# A fitted model's guesses (not first-principles results)

1. Ba7Zr(BO3)6 (space group R-3): ML-r2SCAN F_vib(200 K) 67.0 meV per atom
2. ZnCu3Ni4Ir9W2 (space group P4/mmm): ML-r2SCAN F_vib(200 K) 7.1 meV per atom
3. Sr4CoTaO8 (space group Cmmm): ML-r²SCAN+U F_vib(200 K) 45.9 meV per atom
4. intermetallic Sc4PdIn (space group F-43m): ML-r2SCAN F_vib(200 K) 1.2 meV per atom
5. TbSbTe3 (space group R3m): ML-r²SCAN+rVV10 F_vib(200 K) -23.3 meV per atom
6. terbium manganese gallium oxide (Tb3MnGa5O14) (space group P3): ML-r²SCAN+U F_vib(200 K) 56.6 meV per atom
7. ordered Sc0.5In0.5N (space group P-4m2): ML-r2SCAN F_vib(200 K) 56.0 meV per atom
8. Zr6O3N6 (space group I213): ML-r²SCAN+rVV10 F_vib(200 K) 62.0 meV per atom
9. Sr2SRhO6 (space group P21/c): ML-r2SCAN F_vib(200 K) 57.2 meV per atom
10. yttrium cobalt silicide (YCoSi2) (space group Immm): ML-r2SCAN F_vib(200 K) 30.6 meV per atom
11. intermetallic Y5In16Ga24Fe20 (space group Cmcm): ML-r2SCAN F_vib(200 K) 0.6 meV per atom
12. intermetallic CaMg3Sn2 (space group C2/m): ML-r2SCAN F_vib(200 K) 1.7 meV per atom
13. rubidium gallium germanide (RbGa4Ge) (space group Pmn2_1): ML-r2SCAN F_vib(200 K) -8.9 meV per atom
14. SrCaMg2Ag4P4 (space group P-1): ML-r2SCAN F_vib(200 K) 4.8 meV per atom
15. zirconium copper silicide (ZrCuSi) (space group I4/mmm): ML-r2SCAN F_vib(200 K) 25.0 meV per atom
16. LiBF4 (space group Cmcm): ML-r2SCAN F_vib(200 K) 70.7 meV per atom
17. ScHfWO6 (space group P42nm): ML-r²SCAN+U F_vib(200 K) 57.7 meV per atom
18. Pt6B (space group Fddd): ML-r2SCAN F_vib(200 K) -0.1 meV per atom
19. Ag8Mo8BrN7O40 (space group Pmm2): ML-r2SCAN F_vib(200 K) 61.3 meV per atom
20. Rb2Co3V2O8(OH)2 (space group C2/m): ML-r²SCAN+U F_vib(200 K) 77.9 meV per atom
21. lithium silver oxide (LiAgO) (space group I4/mmm): ML-r2SCAN F_vib(200 K) 40.4 meV per atom
22. Na4Sc3AsS8 (space group R-3m): ML-r²SCAN+rVV10 F_vib(200 K) 19.2 meV per atom
23. Ca3Ga3SbSi2O14 (space group P321): ML-r2SCAN F_vib(200 K) 65.7 meV per atom
24. strontium rhodium silicide (Sr2Rh5Si4) (space group Fmmm): ML-r2SCAN F_vib(200 K) 17.3 meV per atom
25. CdGa2SiSeO5 (space group R32): ML-r²SCAN+rVV10 F_vib(200 K) 55.6 meV per atom
26. cadmium phosphide (CdP2) (space group P4_32_12): ML-r2SCAN F_vib(200 K) 22.5 meV per atom
27. intermetallic Ta6VFe (space group I4/mmm): ML-r2SCAN F_vib(200 K) 2.1 meV per atom
28. SrZnO4 (space group P21/c): ML-r²SCAN+U F_vib(200 K) 45.0 meV per atom
29. Sr2Ni(BO3)2 (space group C2/m): ML-r²SCAN+U F_vib(200 K) 76.5 meV per atom
30. Li2ZnSiTe2Se2 (space group Fmm2): ML-r²SCAN+rVV10 F_vib(200 K) 9.5 meV per atom
31. Sr4Ca2AlAg3P6 (space group P-1): ML-r2SCAN F_vib(200 K) 6.0 meV per atom
32. Co(CH4P2S)2(SCP)2 (space group P2_1/m): ML-r²SCAN+rVV10 F_vib(200 K) 141.7 meV per atom